Approximate values from a learned model for possibly hypothetical materials (not simulated directly).

| Compound | Space group | Case | Method | Remark | Result |
|---|---|---|---|---|---|
| AsBaGaGeSe₂ | P2₁ | temperature: 300 | ML-r²SCAN+D4 | - | lattice contribution to the thermal conductivity at 300 K (directional average, single isotope per element, r2SCAN + BTE) 1.56 W/(m·K) |
| La3MgAlS7 | P63 | - | ML-DFT (r2SCAN) | - | bulk modulus B_0 59 GPa |
| La₃LuO₆ | R3 | - | ML-r²SCAN, with HSE06's ε∞ | - | static dielectric constant ε_0 19.4 |
| Ca₃NdO₆Rh | R3̄c | calcium vacancy hopping, ion charge: 2, path: the easiest | ML-r²SCAN on a learned potential's paths | - | migration energy barrier 1.36 eV |
| ScAu on ZnTe(110) | - | - | ML-r²SCAN with HSE06 band edges | this method failed a lab check | n-type Schottky barrier 0.82 eV |
| NbSeSCl2 | P-1 | - | ML-r²SCAN+rVV10 | - | hole effective mass 2.89 m₀ |
| Ag24OsP7Sn32 | P1 | - | ML-r²SCAN+rVV10 | - | estimated E_gap 0.00 eV |
| monolayer ZrS2 on Sb(01-12) | - | - | ML-r²SCAN+rVV10 with HSE06 band edges | this method failed a lab check | n-type Schottky barrier 0.27 eV |
| Al₄Co₉Mg₃ | Pm3̄m | - | ML-DFT (r2SCAN) | - | G 83 GPa |
| In₂Ti₅Zn (001) | I4/mmm | - | ML-DFT (r2SCAN) | - | surface energy γ 1.61 J/m^2 |
| AlEuGdO₄ | I4mm | - | ML-DFT (r2SCAN) | - | G 101 GPa |
| CdMoF6 | P-1 | - | ML-r²SCAN+U | - | hole effective mass 11.5 m₀ |
| LuNb₃O₆ | P6₃22 | - | ML-DFT (r2SCAN) | - | CBM effective mass 2.01 m₀ |
| CsSe₂Tl₃ | C2/m | interstitial thallium (Tlᵢ) diffusion, ion charge: 3, path: the easiest | ML-r²SCAN+rVV10 on a learned potential's paths | - | migration energy barrier 0.21 eV |
| Ca0.5Pb0.5ZrO3/Ba0.5Ca0.5Zr0.75Ge0.25O3 on Ba0.5Sr0.5Zr0.75Hf0.25O3(001) | - | - | an ML model of a dielectric-dependent hybrid + SOC | this method failed a lab check | electron barrier from Ca₀.₅Pb₀.₅ZrO₃ into Ba₀.₅Ca₀.₅Zr₀.₇₅Ge₀.₂₅O₃ -0.05 eV |
| CoMn₂O₆Rb (0001) | P3̄1m | - | ML-r²SCAN+U | - | ionization potential (IP) 3.28 eV |
| interface of SrZrₓSn₁₋ₓO₃ (x = 0.25) with PbZrₓTi₁₋ₓO₃ (x = 0.25), coherently strained to (001)-oriented SrZrO₃ | - | - | an ML model of a dielectric-dependent hybrid + SOC | this method failed a lab check | hole barrier from SrZr₀.₂₅Sn₀.₇₅O₃ into PbZr₀.₂₅Ti₀.₇₅O₃ -1.51 eV |
| RbBiNb2O7 | Pmc21 | (100) surface, from the bulk band edges | ML-hybrid DFT (HSE06) | - | ionization potential (IP) 5.61 eV |
| B₄BaHf | P6/mmm | - | ML-DFT (r2SCAN) | - | electron-phonon resistivity at 300 K 19.0 μΩ-cm |
| BaCu₂O₄Ru | P3̄m1 | - | ML-DFT (r2SCAN) | - | CBM effective mass 3.7 m₀ |
| Ac₄N₂STe₂ | C2/m | - | ML-r²SCAN+rVV10 | - | hole effective mass 0.68 m₀ |
| amorphous (SiO₂)₀.₅₂₃(Y₂O₃)₀.₁₆₃(SrO)₀.₂₂₁(TiO₂)₀.₀₉₃ | - | - | an ML model of a learned potential | - | ρ_mass 3.70 g/cm3 |
| monoclinic hafnium triselenide (001)/rhombohedral Y₆WO₁₂(011̄2) heterostructure, coincidence cell 2 | - | - | ML-r²SCAN+rVV10 with HSE06 band edges | - | hole barrier from HfSe₃ into Y₆WO₁₂ 0.69 eV |
| CFMnN₂ | Cmcm | - | ML-r²SCAN+rVV10 | - | hole effective mass 1.88 m₀ |
| HfZr7Ge8 | I4/m | - | ML-r²SCAN, quasi-harmonic to first order | - | r2SCAN-calculated average linear thermal expansivity at T = 300 K 9.2 ppm/K |
| B₀.₇Dy₀.₃O₁.₅/indium phosphide | - | - | ML-r²SCAN with hybrid band edges | a learned potential made the glass; this method failed a lab check; 4f levels left out | CBO (B₀.₇Dy₀.₃O₁.₅ relative to InP) 3.89 eV |
| Cd4Se3S | Pmn21 | Lu on Cd's site | ML-r²SCAN+rVV10 with HSE06 band edges | further charges may be stable | (+/0) donor level above the valence band 1.69 eV |
| ruthenium aluminide (110)/MnP-type iridium monosilicide (010) stack | - | - | ML-r²SCAN+rVV10 | this method failed a lab check | interface separation energy 4.19 J/m^2 |
| BeRb₂Se₄Si | Fddd | - | ML-DFT (r2SCAN) | - | ion-clamped dielectric constant 3.92 |
| Na2MgGeSe4 | I-42m | - | ML-r²SCAN+rVV10 | - | CBM effective mass 0.44 m₀ |
| B2 PrHg(111) on a cubic indium oxide (100) substrate | - | - | ML-r²SCAN+rVV10 | this method failed a lab check | work of separation per unit area 3.29 J/m^2 |
| Al₂RhSc | P4/mmm | - | ML-DFT (r2SCAN) | - | formation energy -0.79 eV per atom |